Estimates from a network trained on simulations for known or invented materials

Task: estimate the ML-DFT (r2SCAN) result for VFe6In (space group P4/mmm, No. 123).
Answer: plasma frequency 4.0 eV

Q: What does ML-DFT (r2SCAN) give for Y16Al7Sn8As (space group R-3m, No. 166)?
A: The plasma frequency is 1.9 eV.

Task: estimate the ML-r2SCAN, from the Fermi surface result for Yb4OI3 (space group P2/c, No. 13).
Answer: mean plasma frequency 0.7 eV

Task: estimate the ML-r2SCAN, from the Fermi surface result for MnAl8Fe2S4 (space group Cmmm, No. 65).
Answer: mean plasma frequency 1.7 eV

Q: What does ML-DFT (r2SCAN) give for NaSc5URhS10 (space group P-4m2)?
A: The plasma frequency is 1.4 eV.

Task: estimate the ML-DFT (r2SCAN) result for Er3Cr19B10 (space group C2/m).
Answer: plasma frequency 1.8 eV

Task: estimate the ML-DFT (r2SCAN) result for ZrTi18Al3Bi12 (space group I4/mcm, No. 140).
Answer: plasma frequency 1.6 eV

Q: What does ML-DFT (r2SCAN) give for Mg4TiAl11Zn2Pd (space group C2/m, No. 12)?
A: The plasma frequency is 4.0 eV.

Task: estimate the ML-DFT (r2SCAN) result for La2BaRh3P4 (space group P-4m2, No. 115).
Answer: plasma frequency 3.3 eV

Task: estimate the ML-DFT (r2SCAN) result for Mn5Sb (space group P-62m).
Answer: plasma frequency 3.2 eV

Task: estimate the ML-DFT (r2SCAN) result for CaSc2Pd4Zn (space group R-3m, No. 166).
Answer: plasma frequency 4.8 eV

Q: What does ML-DFT (r2SCAN) give for Ti12Ga3Sn (space group Pmmm, No. 47)?
A: The plasma frequency is 2.5 eV.

Q: What does ML-DFT (r2SCAN) give for BaPt4Al4 (space group I4/m)?
A: The plasma frequency is 3.8 eV.

Task: estimate the ML-r2SCAN, from the Fermi surface result for CoPtSi (space group Pnma).
Answer: mean plasma frequency 2.9 eV

Q: What does ML-DFT (r2SCAN) give for Ca2MgIn (space group Cmcm)?
A: The plasma frequency is 3.1 eV.

Task: estimate the ML-DFT (r2SCAN) result for TaAg5Zn6 (space group Immm, No. 71).
Answer: plasma frequency 4.7 eV

Task: estimate the ML-DFT (r2SCAN) result for InZrTi (space group R3, No. 146).
Answer: plasma frequency 1.9 eV

Q: What does ML-DFT (r2SCAN) give for Sr2Cu3Ga6 (space group P-62m)?
A: The plasma frequency is 4.1 eV.

Q: What does ML-DFT (r2SCAN) give for Zr8Sn2C3As3 (space group P-3m1)?
A: The plasma frequency is 3.0 eV.

Task: estimate the ML-DFT (r2SCAN) result for PtAuSb (space group C2/m).
Answer: plasma frequency 5.5 eV

Task: estimate the ML-DFT (r2SCAN) result for MgZr12Zn5Au4 (space group P-3m1, No. 164).
Answer: plasma frequency 2.1 eV

Q: What does ML-DFT (r2SCAN) give for BaSiGa4 (space group Cmcm, No. 63)?
A: The plasma frequency is 4.6 eV.

Task: estimate the ML-DFT (r2SCAN) result for Sr2Sc3Ge4 (space group P21/c, No. 14).
Answer: plasma frequency 1.3 eV

Q: What does ML-DFT (r2SCAN) give for Hf2NiPd3 (space group P4mm)?
A: The plasma frequency is 4.2 eV.

Task: estimate the ML-DFT (r2SCAN) result for LiGa4GeO8 (space group R3m, No. 160).
Answer: plasma frequency 2.6 eV

Task: estimate the ML-DFT (r2SCAN) result for BiAgIn2 (space group Cmcm, No. 63).
Answer: plasma frequency 5.4 eV

Q: What does ML-r2SCAN+rVV10 give for Y3Se (space group P-6m2, No. 187)?
A: The plasma frequency is 2.0 eV.

Task: estimate the ML-r2SCAN+rVV10 result for CaLa2As2 (space group P4/mbm).
Answer: plasma frequency 1.4 eV

Q: What does ML-DFT (r2SCAN) give for Ca3Zn4In4 (space group Immm)?
A: The plasma frequency is 4.6 eV.

Task: estimate the ML-DFT (r2SCAN) result for Au2PbB2 (space group Cmcm, No. 63).
Answer: plasma frequency 5.1 eV

Task: estimate the ML-DFT (r2SCAN) result for NbFe2Rh3 (space group Cmmm, No. 65).
Answer: plasma frequency 3.8 eV

Task: estimate the ML-DFT (r2SCAN) result for Rh3Cd2As2 (space group P21/c, No. 14).
Answer: plasma frequency 2.9 eV